Surrogate-model predictions

We ran surrogate HSE06 on the Be_Hf-Cr_i complex in polar orthorhombic HfO2 (Pca21) (remark: shallow levels aren't counted) and found that its 0/-1 level relative to the VBM is 3.67 eV.

When the Sc_Al-H_i pair in θ-Al2O3 (C2/m) is calculated with ML-HSE06 (remark: shallow levels aren't counted), the (+1/-1) level measured from the valence band maximum is 4.2 eV.